Throughout this document, values are a machine-learned model's estimates of what the named functional would produce, not calculations or measurements. Some random noise has been added.

At the ML-estimated hybrid DFT (HSE06) level, the complex binding energy (neutral defects, positive if bound) for a pair made of substitutional cobalt and the hydrogen interstitial in Si is about 2.3 eV.
The segregation energy (best interface site versus semiconductor bulk, negative values favour pile-up) that ML-estimated DFT (r2SCAN) assigns to a substitutional Se atom at an interface site in the Ga/Si(001) stack (remark: an idealized interface) is -2.9 eV.
The short answer is that the ML-estimated DFT (r2SCAN) segregation energy per atom (most stable interface position minus a position inside the semiconductor) for one Zn atom in an interstitial position at the Ge(110) face beneath a layer of Sc (hcp) (remark: an idealized interface) is -2.55 eV.
With exchange and correlation described by ML-estimated hybrid DFT (HSE06), the E_b (neutral defects, positive if bound) for a pair made of In-site Mo and a Pd interstitial defect in cubic In₂O₃ is 0.3 eV.
As for the H interstitial added to a vacancy decorated with three Mg on adjacent substitutional sites in elemental silicon-I, the interstitial binding energy (relative to the existing neutral cluster and a distant neutral interstitial, positive if bound) with ML-estimated hybrid DFT (HSE06) comes out at about 2.2 eV.
Q: What is the ML-estimated DFT (r2SCAN) impurity-modified work of separation for Na(110) on LaAlO3(10-10) (rhombohedral perovskite type) with Mn at 3.6 atoms per nm² between them (remark: not checked against measurements)? A: about 0.8 J/m2.
We consider the Ba_Sr–Zn_Ti center in tetragonal TiSrO3 (I4/mcm), for which the ML-estimated hybrid DFT (HSE06) binding energy of the complex for neutral pair from neutral constituents (positive if bound) is about 0.1 eV.
The entry for the Cr_Si–Ni_Si pair in zinc blende Si₀.₅Ge₀.₅ (F4̄3m, #216, modeled as an ordered alloy) records the ML-estimated hybrid DFT (HSE06) pairing energy for neutral defects (positive means attraction) as 0.2 eV.
Here the interface segregation energy (lowest-energy interface site minus semiconductor bulk site) for an extra S atom between lattice sites located at the SiGe(110)/Hf2Cu (relaxed from COD 1524980) boundary (remark: an idealized interface) is given by ML-estimated DFT (r2SCAN) as -1.90 eV.
The predicted segregation energy (negative when the best interface site is more stable than a site inside the semiconductor) for a substitutional B atom at the Si(001) face beneath a layer of a-Al0.6Ti0.4O1.7 (remark: an idealized interface; a learned potential made the glass), using ML-estimated DFT (r2SCAN), is about -0.7 eV.
With ML-estimated hybrid DFT (HSE06), the pair binding energy for neutral defects (> 0 is attractive) for a silver interstitial next to a hydrogen interstitial in bromellite (beryllium oxide) is 1.1 eV.
The ML-estimated hybrid DFT (HSE06) value of the attachment energy (one extra neutral interstitial joining a neutral cluster, positive if bound) for a cluster of four Al substituted next to a vacancy in diamond cubic Si after capturing an extra Nb atom between lattice sites is 1.5 eV.
With the ML-estimated DFT (r2SCAN) functional, the work of separation after relaxation for Ti-ended Ti5Si3(0001) (Mn5Si3 type) covered first with F at a coverage of 1.38 ML and then with Sr(001) (remark: not checked against measurements) works out to about 1.3 J/m2.
System: ScB2(10-11) (aluminium diboride type) coated with RuAl(110), with Zr impurities at 9.6e14 cm⁻² at the boundary (remark: not checked against measurements); functional: ML-estimated DFT (r2SCAN); relaxed film-substrate work of separation: 3.3 J/m2.
ML-estimated r²SCAN+rVV10 puts the relaxed work of adhesion for Sc(0001) bonded to W2C(111) (ζ-Fe2N type) with B at 12.2 atoms per nm² in between (remark: this method has passed no lab check, and failed one on pairs that react) at 3.62 J/m2.
